compound  space group  case  functional  remark  result
ordered MgTe0.25Se0.75  I-42m  (102) face  ML-r²SCAN  -  E_vac − E_VBM 6.23 eV
Ba7Zn9HgSe3S14  C2  -  ML-r2SCAN+rVV10  without LO-TO splitting  highest optical phonon frequency at Γ 356 1/cm
non-crystalline La0.41Si0.35Y0.24O1.68  -  -  ML-HSE06  a learned potential made the glass  estimated band gap Eg including band-tail states 5.51 eV
Rb6SiH3I5  Imma  (031) face, from the bulk band edges  ML-HSE06  -  E_vac − E_VBM 4.72 eV
CuHf2O5  Pnma  -  ML-HSE06  -  estimated bandgap energy 3.50 eV
CaCu4S3  I4mm  lithium replacing calcium  ML-r2SCAN with HSE06 band edges  further charges may be stable  (−1/0) charge transition level above the VBM 0.01 eV
LiCl(100) [Fm-3m]/Ca2AsI(10-14) [R-3m] heterostructure  -  -  ML-r2SCAN+rVV10 with HSE06 band edges  -  valence band lineup (film measured from the substrate) -3.91 eV
crystalline Hf3V in contact with a-HfO2, with 2 interfacial O atoms per nm²  -  -  ML-r²SCAN  a learned potential made the glass; this method failed a lab check  eWF 3.56 eV
C26H34N4O10  P4/mbm  -  ML-HSE06  -  estimated bandgap energy 3.69 eV
Ba2CaAl2As4  C2/m  copper replacing calcium, Δμ at the growth limit of lowest defect ΔHf  ML-r2SCAN+rVV10 with HSE06 band edges  further charges may be stable  defect formation energy with EF halfway between the VBM and CBM 1.32 eV
ordered In0.5Ga0.5As  P-4m2  magnesium replacing indium  ML-r2SCAN+rVV10 with HSE06 band edges  further charges may be stable  (−1/0) charge transition level above the VBM 0.02 eV
BaCa2WN4  Pbca  -  ML-r²SCAN  -  bulk elastic modulus 75 GPa